None of the values below was calculated or measured; each is a machine-learned estimate of what the named method would yield. Some random noise has been added.

Entry for a cluster of four Ga substituted next to a vacancy in Si (Fd-3m) after capturing interstitial Cl: estimated HSE06 trapping energy (energy released when the neutral cluster binds one more neutral interstitial) = 5.9 eV.
For the pairing energy (isolated neutral defects minus neutral pair, positive if bound) of H on the Ge sublattice directly beside Ba occupying one Si site in SiGe, estimated HSE06 yields 2.93 eV.
For the binding energy of the added interstitial of an extra S atom between lattice sites attached to the Ga4V cluster in Ge (Fd-3m) (remark: all defects neutral), estimated HSE06 yields 5.61 eV.
The predicted neutral-pair binding energy (positive when the pair is more stable than its separate neutral parts) for the B_i defect as a nearest neighbour of Ta at an interstitial site in SiGe, using estimated HSE06, is 1.8 eV.
As for one Hf atom in an interstitial position adjacent to the Zr-on-Si substitution in SiGe, ordered as zinc blende (the real alloy is random) (remark: all defects neutral), the pairwise binding energy with estimated HSE06 comes out at 1.61 eV.
With the estimated HSE06 functional, the neutral-pair binding energy for the 1NN complex of In at a site normally held by Ge with Zn at an interstitial site in SiGe, ordered as zinc blende (the real alloy is random) works out to 1.9 eV.
With the estimated HSE06 functional, the pairwise binding energy for substitutional Cu on the Ge site as a nearest neighbour of the Ge monovacancy in germanium (remark: all defects neutral) works out to 0.43 eV.
